Estimates for ideal, clean interfaces

| Compound | Method | Remark | Work of separation [J/m²] |
|---|---|---|---|
| tetragonal TaMoN (001)/tetragonal NbGa3 (001) junction | estimated r2SCAN+rVV10 | - | 1.81 |
| tetragonal Ti5Te4 (110)/rhombohedral Bi2Te2Se (0001) junction | estimated r2SCAN+rVV10 | this method failed a lab check: work of separation | 0.37 |
| TiSi2 (111) (Fddd)/tetragonal V3B2 (100) junction | estimated r2SCAN+rVV10 | - | 4.57 |
| Ni (001) deposited on ScN (001) | estimated r2SCAN+rVV10 | this method failed its lab check | 2.25 |
| I4/mcm CoSn2(110) on P212121 BeO2H2(101) | estimated r2SCAN+rVV10 | this method failed a lab check: work of separation | 0.43 |
| hexagonal WN (10-12)/tetragonal BaTiO3 (100) junction | estimated r2SCAN+rVV10 | this method failed a lab check: work of separation | 3.17 |
| cubic Ti3AlN (110)/cubic Ba2MgWO6 (111) junction | estimated r2SCAN+rVV10 | this method failed a lab check: work of separation | 2.32 |
| tetragonal Zr2Si (101)/tetragonal Pt2Si (101) junction | estimated r2SCAN+rVV10 | - | 3.93 |
| trigonal Ag2F (10-10)/trigonal Ta2N (11-2-1) junction | estimated r2SCAN+rVV10 | - | 2.59 |
| cubic Ti3AlN (110)/tetragonal Pt2Si (100) junction | estimated r2SCAN+rVV10 | - | 4.8 |
| Al3Sc (111) deposited on tetragonal zirconia-structured ZrO2 (101) | estimated r2SCAN+rVV10 | this method failed a lab check: a work of adhesion's change between two substrates | 1.22 |
| hexagonal Mg (0001)/orthorhombic YGe (111) junction | estimated r2SCAN+rVV10 | - | 1.3 |